Compound & Functional & Remark & W$_{adh}$ (upper limit 2 × metal surface energy) [J/m2] \\
\hline
Hf-terminated HfB$_2$(0001)/Mg(0001) interface & ML-r2SCAN+rVV10 & this method failed a lab check & 1.35 \\